According to ML-DFT (r2SCAN), the (010) facet of orthorhombic NaWSbO6 (Pbcn) (from the bulk band edges) has an E_vac − E_VBM of 7.39 eV.
At the ML-DFT (r2SCAN) level, the (10-10) facet of trigonal Rh3CuSn4 (P-3m1) shows an E_surf of 1.17 J/m².
At the ML-DFT (r2SCAN) level, orthorhombic Rb2PdP2 (Cmcm) shows a static dielectric constant κ of 10.6.
At the ML-r²SCAN+rVV10 level, amorphous Ga4Te64Se32 (remark: a learned potential made the glass) shows a density ρ of 5.35 g/cm^3.
At the ML-r²SCAN+rVV10 level, kesterite-type Cu2ZnSnS4 shows an incompressibility of 81 GPa.
According to ML-hybrid DFT (HSE06), tetragonal ZnAt2 (P42/nmc) has a predicted energy gap of 2.24 eV.
At the ML-r²SCAN+rVV10 level, the (11-22) facet of hexagonal AgIn2 (P6/mmm) shows a workfunction of 4.13 eV.
According to ML-r²SCAN+rVV10 with HSE06 band edges, PrOCl (001) [P4/nmm] on a Ba3P14 (010) [P21/c] substrate (remark: 4f levels left out) has a valence-band offset (film minus the substrate) of -2.26 eV.
According to ML-r²SCAN+rVV10 with HSE06 band edges, monolayer PtTe2 on Ru(10-10) (remark: this method failed a lab check) has an n-type Schottky barrier height of 1.10 eV.
According to ML-r²SCAN+rVV10, Ibam Ba2ZnSb2(010) on R-3 Ba2BiSbO6(11-20) (remark: this method failed a lab check) has an interface separation energy of 0.83 J/m².
At the ML-DFT (r2SCAN) level, an amorphous SiO2/HfO2 stack with an oxide layer whose cations are 75% phosphorus and 25% scandium (remark: a learned potential made the glass; this method failed a lab check; the HfO2 is largely crystalline) shows a Vth shift of -0.395 V.
According to ML-r²SCAN+rVV10 with HSE06 band edges, W2C (101) [Pbcn] deposited on HfSe2 (0001) [P-3m1] (remark: this method failed a lab check) has an n-type Schottky barrier height of 0.17 eV.